Crystal & Space group & Method & Mean ε2 over 800–2500 nm (interband only, no Drude term) \\
\hline
BaMg$_4$Cu$_2$ & P4$_2$/mnm & ML-r²SCAN & 46.4 \\
Sc$_3$Mg$_2$Sb & P4/mmm & ML-r²SCAN & 29.3 \\
Pd$_{14}$GaSn & P4/mmm & ML-r²SCAN & 49.5 \\
LaY$_3$Ni$_3$ & Pa$\bar{3}$ & ML-r²SCAN & 43.0 \\
Y2RuPtN & P4/mmm & ML-r²SCAN & 27.4 \\
AsSb & P$\bar{1}$ & ML-r2SCAN+rVV10 & 17.5 \\
CuSn$_2$As$_3$ & Cc & ML-r²SCAN & 9.0 \\
ScCrZn4 & F-43m & ML-r²SCAN & 29.3 \\
Cu$_3$PtRh$_2$ & P4/mmm & ML-r²SCAN & 55.2 \\
Sc9GaP4Rh6 & R-3m & ML-r²SCAN & 31.8 \\
Ta$_4$CuC$_2$ & Cmcm & ML-r²SCAN & 40.0 \\
AuSn$_2$S & R$\bar{3}$m & ML-r²SCAN & 37.4 \\
La$_{10}$In$_5$Te$_4$Pt$_2$ & P2/m & ML-r2SCAN+rVV10 & 26.2 \\
La$_2$ScNi$_3$ & P6$_3$/mmc & ML-r²SCAN & 40.4 \\
V2W2Rh & C2/m & ML-r²SCAN & 64.2 \\
YRhIr$_2$C$_2$ & R3m & ML-r²SCAN & 29.5 \\